formula, space group, system, functional, remark, result
junction between InxGa1−xP (x = 0.25) and AlxGa1−xP (x = 0.25) grown on GaP(001), -, -, ML-HSE06+SOC, this method failed a lab check, CBM of the second layer relative to the first layer -0.06 eV
La8Sc5Se, I-4, -, ML-r2SCAN+rVV10, -, estimated E_g 0.00 eV
C6H3Ag2ClO4S, P21/c, "interstitial Ag, in the growth that favours it most", ML-r2SCAN with HSE06 band edges, further charges may be stable, energy of defect formation with the Fermi level at the gap centre 1.38 eV
amorphous Hf51La49 oxynitride with 13% N, -, -, ML-r2SCAN+rVV10, a learned potential made the glass, formation energy E_f -3.47 eV atom⁻¹
Nb10Se10O, P3m1, -, ML-r²SCAN, -, resistivity ρ at 300 K 187 μΩ cm
C3H10Be2N2Te2, Cmc21, -, ML-r2SCAN+rVV10, -, bulk elastic modulus 14.6 GPa
Ba2MnSi2O7Cl, P4bm, -, ML-r2SCAN+U, without LO-TO splitting, highest phonon wavenumber at q = 0 (without LO–TO splitting) 1059 cm-1
Ba7TiSb16O48, C2/m, -, ML-r2SCANh, -, estimated E_g 2.22 eV